# A fitted model's guesses for materials that may not exist (not calculations)

ML-r2SCAN gives MoGaY2 (space group P4/mmm) an avg. Im ε_inter for λ from 800 to 2500 nm of 29.

ML-r2SCAN predicts that AlBMo2 (space group P6_3/mmc, No. 194) has an avg. Im ε_inter for λ from 800 to 2500 nm of 23.